# Properties predicted by machine learning for known or invented materials (not calculations)

When a (001)-oriented Ge4Ir3Se14 surface in Cmmm, #65 is calculated with ML-RPBE, the adsorption energy of O by RPBE is 1.90 eV.